At the ML-HSE06 + SOC level, Hg0.125Mg0.875S/Al0.8125Ga0.1875As0.5625P0.4375 on Si0.5Ge0.5(001) (remark: this method failed a lab check) shows an electron barrier from the first layer into the second of 0.14 eV. At the ML-r2SCAN+rVV10 level, Co2TiSe3 (P21/m) shows an estimated band gap of 0.00 eV.